{"formula": "KSbO₂", "sg": "C2/c, #15", "case": "(113̄)-oriented surface", "xc": "ML-r²SCAN+rVV10", "IP [eV]": 4.31}
{"formula": "Mn3V2Si2P4O22", "sg": "Pm", "xc": "ML-r²SCAN+U", "estimated bandgap energy [eV]": 0.49}
{"formula": "Mo3S4 on InP(001)", "xc": "ML-DFT (r2SCAN)", "interface energy per unit area [J m-2]": 0.63}
{"formula": "MgZn₂Sn₄GeBi₄", "sg": "Pmn2₁, #31", "xc": "ML-r²SCAN+rVV10", "estimated bandgap energy [eV]": 0.00}
{"formula": "CsBiCo₂F₈", "sg": "P3̄, #147", "xc": "ML-hybrid DFT (HSE06)", "estimated bandgap energy [eV]": 4.66}
{"formula": "YAsO₄", "sg": "I4₁/amd, #141", "case": "fluorine replacing oxygen, growth conditions giving the lowest defect formation energy", "xc": "ML-r²SCAN with HSE06 band edges", "remark": "further charges may be stable", "formation energy for E_F in the middle of the band gap [eV]": 1.27}
{"formula": "Lu₁₁Y₅O₂₄", "sg": "P1, #1", "xc": "ML-DFT (r2SCAN)", "formation energy per atom [eV atom⁻¹]": -3.88}
{"formula": "Na₂La₃TlSe₃S₃", "sg": "R3m, #160", "xc": "ML-r²SCAN+rVV10", "bulk modulus K [GPa]": 40.2}
{"formula": "amorphous B54Si35P11 oxide", "xc": "ML-r²SCAN with HSE06's shift", "remark": "a learned potential made the glass; this method failed a lab check", "estimated E_Tauc [eV]": 7.97}
{"formula": "Tb2Ni2In", "sg": "P4/mbm", "xc": "ML-DFT (r2SCAN)", "remark": "4f levels left out", "estimated bandgap energy [eV]": 0.00}
{"formula": "Ca₄ScSn₃", "sg": "I4/mcm, #140", "xc": "ML-DFT (r2SCAN)", "estimated bandgap energy [eV]": 0.00}
{"formula": "Rh (111) bonded to ζ-Fe2N-type W₂C (111)", "xc": "ML-r²SCAN+rVV10", "remark": "this method failed a lab check", "separation work [J m-2]": 4.43}
{"formula": "RbK₂Ho(PO₄)₂", "sg": "P3̄m1, #164", "xc": "ML-hybrid DFT (HSE06)", "remark": "4f levels left out", "estimated bandgap energy [eV]": 6.83}
{"formula": "MgIn₂Te₄", "sg": "R3̄m, #166", "case": "temperature: 300 K", "xc": "ML-DFT (r2SCAN)", "isotopically pure lattice thermal conductivity [W m-1 K-1]": 3.3}
{"formula": "MgCdIn₂Sb₂S₂", "sg": "P1, #1", "xc": "ML-hybrid DFT (HSE06)", "estimated bandgap energy [eV]": 0.96}
{"formula": "Zr₇ScSn₇GeRh₁₂", "sg": "Amm2, #38", "xc": "ML-DFT (r2SCAN)", "ω_p [eV]": 2.44}
{"formula": "Ba5In4Sb6", "sg": "R32", "xc": "ML-r²SCAN+rVV10", "effective hole mass [m_e]": 0.63}
{"formula": "Sr₉Ga₂Si₃Se₁₇", "sg": "P312, #149", "case": "(0001)-oriented surface, from the bulk band edges", "xc": "ML-hybrid DFT (HSE06)", "IP [eV]": 5.66}
{"formula": "Si₀.₀₉₃₇₅Ge₀.₉₀₆₂₅–Sn₀.₈₁₂₅Ge₀.₁₈₇₅ heterointerface on Ge(001)", "xc": "ML-HSE06 + spin-orbit coupling", "remark": "this method failed a lab check", "conduction band discontinuity ΔE_c (positive if higher in Sn₀.₈₁₂₅Ge₀.₁₈₇₅) [eV]": -0.14}
{"formula": "NiCe2N3", "sg": "C2/m", "case": "(131) surface", "xc": "ML-DFT (r2SCAN)", "IP [eV]": 3.32}
{"formula": "I-42d CuInS2(103) on P42/mnm SnO2(110)", "xc": "ML-r²SCAN+rVV10 with HSE06 band edges", "valence band discontinuity ΔE_v (positive if higher in CuInS₂) [eV]": 2.64}
{"formula": "melt-quenched amorphous Al₀.₇₄Hf₀.₂₆O₁.₂₁N₀.₂₈", "xc": "ML-r²SCAN with HSE06's shift", "remark": "a learned potential made the glass; this method failed a lab check", "estimated E_Tauc [eV]": 4.63}
{"formula": "Sc (0001) bonded to Hf-terminated orthorhombic perovskite-type SrHfO₃ (101)", "xc": "ML-r²SCAN+rVV10", "remark": "this method failed a lab check", "separation work [J m-2]": 2.00}
{"formula": "Hf3TaBeGe3", "sg": "P63/mcm", "xc": "ML-r²SCAN+rVV10", "bulk modulus K [GPa]": 160}